Ba₀.₄₂Ni₄Sb₈Sn₄    ML-estimated Young modulus    100 GPa
SnMn    ML-estimated Young modulus    90 GPa
RhScWC₃    ML-estimated Young modulus    370 GPa
Bi₃GeNiP₅    ML-estimated Young modulus    80 GPa
HfNbMoTiVC₅    ML-estimated Young modulus    616 GPa
Zr6Ta4C7N3    ML-estimated Young modulus    460 GPa
P4₂/mnm Zr₂.₄Ni₂Sn₀.₆    ML-estimated Young modulus    190 GPa
C₄NTa₃Zr₂    ML-estimated Young modulus    522 GPa